| crystal | symmetry | system | theory | remark | result |
|---|---|---|---|---|---|
| Pd2Au2Zn3 intermetallic | C2/m | - | ML-r²SCAN | - | bulk modulus B_0 142 GPa |
| InTlMg4La2Te9 | I4_1/amd | - | ML-r2SCAN+rVV10 | - | predicted band-gap energy 0.58 eV |
| yttrium silver thorium telluride (YAgThTe4) | P6_3/mmc | - | ML-r²SCAN | - | shear modulus 11.8 GPa |
| lithium rhenium hydride (Li3ReH8) | I-42m | (101)-oriented surface, from the bulk band edges | ML-r²SCAN | - | E_vac − E_VBM 4.79 eV |
| indium gallium tin sulfide (In2Ga4Sn9S21) | P2_12_12_1 | - | ML-r2SCAN+rVV10 | - | formation energy from the elements -0.60 eV per atom |
| Cu3Pa2O8 | P1 | paired Pa-on-Cu and Cu-on-Pa antisites, charge: 0 | ML-r²SCAN | - | E_f (close antisite pair) 1.76 eV |
| Sc(0001) on PbWO4(001) (scheelite structure) | - | - | ML-r2SCAN+rVV10 with HSE06 band edges | - | n-type Schottky barrier 1.02 eV |
| zinc selenide (ZnSe) | P6_3mc | Ni_Zn center | ML-HSE06 | further charges may be stable | (+1/0) charge transition level above the VBM 0.01 eV |